Surrogate-model predictions

Formula & System & Functional & Complex binding energy ((Na_{Si}–Sc_{Si}) (q = -4) from Na_{Si} (q = -3) + Sc_{Si} (q = -1), energy cost of separating the pair) [eV] \\
\hline
4H-silicon carbide & Na–Sc complex (NaSi–ScSi) & surrogate HSE & -1.25 \\